Surrogate-model predictions

ML-predicted r2SCAN+rVV10 run on KCuO2 (010)/NdSF (001) interface finished: work of separation = 0.24 J/m²
ML-predicted r2SCAN+rVV10 run on MoN (10−11)/Al (001) interface (remark: this method has passed no lab check, and failed one on pairs that react) finished: work of separation = 3.07 J/m²
ML-predicted r2SCAN+rVV10 run on VC (110)/Be (0001) interface (remark: this method has passed no lab check, and failed one on pairs that react) finished: work of separation = 4.22 J/m²
ML-predicted r2SCAN+rVV10 run on P63mc CdSe(0001)A on P-3m1 BaMg2Bi2(0001) finished: work of separation = 0.92 J/m²
ML-predicted r2SCAN+rVV10 run on Si-terminated CoSi (111)/Ru (0001) interface (remark: this method has passed no lab check, and failed one on pairs that react) finished: work of separation = 4.35 J/m²
ML-predicted r2SCAN+rVV10 run on Ti2N (110)/Li2CeP2 (0001) interface (remark: this method failed a lab check: work of separation) finished: work of separation = 2.27 J/m²
ML-predicted r2SCAN+rVV10 run on P63/mmc Mg(10-11) on Fm-3m SrO(100) (remark: this method failed a lab check: work of separation) finished: work of separation = 0.65 J/m²
ML-predicted r2SCAN+rVV10 run on P63mc MoN(10-11) on Im-3m Mo(110) finished: work of separation = 4.97 J/m²
ML-predicted r2SCAN+rVV10 run on MnPt (001)/bcc W (110) interface finished: work of separation = 4.81 J/m²
ML-predicted r2SCAN+rVV10 run on NbTe4 (111)/Ti2AlC (0001) interface finished: work of separation = 3.07 J/m²
ML-predicted r2SCAN+rVV10 run on CuAl (10-1)/CaMg2Bi2 (0001) interface (remark: this method failed a lab check: work of separation) finished: work of separation = 1.58 J/m²
ML-predicted r2SCAN+rVV10 run on I41md NbP(101) on Pnma Ni2Si(001) finished: work of separation = 3.42 J/m²
ML-predicted r2SCAN+rVV10 run on NbIr (110)/Al (100) interface finished: work of separation = 5.06 J/m²
ML-predicted r2SCAN+rVV10 run on PbClF (001)/YNiBi (100) interface finished: work of separation = 0.67 J/m²
ML-predicted r2SCAN+rVV10 run on MoSe2 (0001)/K2HgO2 (001) interface finished: work of separation = 0.25 J/m²
ML-predicted r2SCAN+rVV10 run on Ta (100)/Nb3Al2C (100) interface finished: work of separation = 4.6 J/m²
ML-predicted r2SCAN+rVV10 run on Ni2In3 (10-10)/Fe3Al (110) interface finished: work of separation = 3.01 J/m²
ML-predicted r2SCAN+rVV10 run on NbSi2 (10-10)/IrO2 (110) interface finished: work of separation = 3.79 J/m²
ML-predicted r2SCAN+rVV10 run on HfSi2 (001)/orthorhombic BiVO4 (010) interface (remark: this method failed a lab check: work of separation) finished: work of separation = 1.43 J/m²
ML-predicted r2SCAN+rVV10 run on Ba2ZnN2 (001)/Ca4Sb2O (001) interface finished: work of separation = 0.67 J/m²
ML-predicted r2SCAN+rVV10 run on Pb(001) on BeO(10−10) (wurtzite structure) (remark: this method failed a lab check: a work of adhesion's change between two substrates) finished: work of separation = 0.37 J/m²
ML-predicted r2SCAN+rVV10 run on AgYTe2 (001)/Sr4As2O (001) interface finished: work of separation = 0.67 J/m²
ML-predicted r2SCAN+rVV10 run on NbAs (001)/V (110) interface finished: work of separation = 4.89 J/m²
ML-predicted r2SCAN+rVV10 run on P63/mmc Ti(10-11) on R-3m GeSb2Te4(0001) (remark: this method failed a lab check: work of separation) finished: work of separation = 2.39 J/m²
ML-predicted r2SCAN+rVV10 run on Pm-3m SrTl(111) on Fm-3m CdF2(111) (remark: this method failed a lab check: work of separation) finished: work of separation = 1.29 J/m²
ML-predicted r2SCAN+rVV10 run on Tm (0001)/FeAs2 (001) interface (remark: this method failed a lab check: work of separation) finished: work of separation = 3.71 J/m²
ML-predicted r2SCAN+rVV10 run on TaMoN (001)/Zr (10-11) interface finished: work of separation = 3.44 J/m²
ML-predicted r2SCAN+rVV10 run on CoSn (10-10)/RbNdSe2 (10-11) interface (remark: this method failed a lab check: work of separation) finished: work of separation = 0.78 J/m²
ML-predicted r2SCAN+rVV10 run on Ba2CaWO6 (110)/LiF (100) interface finished: work of separation = 0.62 J/m²
ML-predicted r2SCAN+rVV10 run on CrI3 (0001)/CaIn2P2 (0001) interface finished: work of separation = 0.47 J/m²
ML-predicted r2SCAN+rVV10 run on HfGe2 (010)/Be (0001) interface finished: work of separation = 2.77 J/m²
ML-predicted r2SCAN+rVV10 run on P4mm BaTiO3(210) on Pbcm PbO(100) finished: work of separation = 0.64 J/m²